Surrogate-model predictions for materials that may not exist

When Li4MoO5 in P-1 is calculated with ML-r2SCAN, the optical dielectric constant calculated with r2SCAN is 4.0.

When amorphous Fe49B44Nb7 is calculated with ML-r2SCAN (remark: a learned potential made the glass; the modulus is about 15% above a fully relaxed glass's), the tensile modulus is 231 GPa.

When amorphous Zr0.39La0.32Al0.29OxNy (N/(N+O) = 0.26) is calculated with ML-r²SCAN+rVV10 (remark: a learned potential made the glass), the tensile modulus is 112 GPa.

When AuC4N2H14Br4 in P21/c is calculated with ML-r²SCAN+D4, the predicted band gap Eg is 0.8 eV.

When amorphous Ge0.95Li0.05O1.925 is calculated with ML-r2SCAN (remark: a learned potential made the glass), the static dielectric constant is 6.0.

When FePd4Au in Pmmm is calculated with ML-r2SCAN, the formation enthalpy is -0.1 eV atom⁻¹.

We ran ML-HSE06 on Mg2Al2O5 in P2/m and found that its ion-clamped dielectric constant is 2.8.

We ran ML-HSE06 with spin–orbit coupling on the In0.375Ga0.625As/Cd0.8125Mg0.1875S interface, (001) orientation, at the in-plane lattice constant of GaAs (remark: this method failed a lab check) and found that its CBM of Cd0.8125Mg0.1875S relative to In0.375Ga0.625As is 0.0 eV.

When single-layer HfS2 supported on Ca2N is calculated with ML-r²SCAN+rVV10 with HSE06 band edges (remark: this method failed a lab check), the n-type Schottky barrier height is 0.2 eV.

When K2UPuS4 in P2/m is calculated with ML-HSE06, the predicted band gap Eg is 0.5 eV.

We ran ML-r2SCAN on Cs2ZnRu(CN)6 in Fm-3m (remark: without LO-TO splitting) and found that its highest-frequency Γ mode without LO–TO splitting is 2224 1/cm.

When amorphous ZrO2 with a crystalline Ti3MoC4 overlayer is calculated with ML-r2SCAN (remark: a learned potential made the glass), the work of adhesion Wad for rigid separation is 1.5 J/m2.

When Cr2Tc2Ag3F17 in P-1 is calculated with ML-HSE06, the predicted band gap Eg is 3.3 eV.

We ran ML-r2SCAN on Sr2GeWN4 in P1 and found that its effective mass of holes is 1.2 m0.

We ran an ML model of the study of adsorption in HSE06 (starting from r²SCAN+rVV10's structures) on the (100) surface plane of KTlGe2Te3 in P1 and found that its S adsorption energy (HSE06) is 0.3 eV.

When the V_{Si}⁰ defect in ZrTaSi in P4/nmm (silicon-rich environment) is calculated with ML-r2SCAN, the E_f is 4.2 eV.

When SrZr6O13 in P-1 is calculated with ML-r²SCANh (remark: without LO-TO splitting), the highest-frequency Γ mode without LO–TO splitting is 786 1/cm.

When YPd2Zn9 in I41/amd is calculated with ML-r2SCAN, the formation enthalpy is -0.4 eV atom⁻¹.

We ran ML-DD-RSH-CAM on Sr on Ba's site in Ba3In2P4 in C2/c (remark: further charges may be stable) and found that its (0/1−) acceptor level above the valence band is 1.9 eV.

When single-layer SnO supported on Co(0001) is calculated with ML-r²SCAN+rVV10 with HSE06 band edges (remark: this method failed a lab check), the n-type Schottky barrier height is 1.6 eV.

We ran ML-r²SCAN+rVV10 on scheelite-type ZrGeO4(001) on hexagonal MoSe2(0001) (remark: this method failed a lab check) and found that its work of separation per unit area is 0.4 J/m2.

When Ti3AlC2 on AlGaN2(000-1) is calculated with ML-r²SCAN with HSE06 band edges (remark: this method failed a lab check), the n-type Schottky barrier height is 1.2 eV.

When HfC(110) (rock salt type) covered by Ce(111) is calculated with ML-r²SCAN+rVV10 (remark: this method failed a lab check), the interface separation energy is 4.3 J/m2.

When amorphous Y2O3/B2O3/Al2O3-doped SiO2 (9.7 mol% Y2O3, 6.7 mol% B2O3 and 4.8 mol% Al2O3) is calculated with ML-r2SCAN (remark: a learned potential made the glass), the static dielectric constant is 5.9.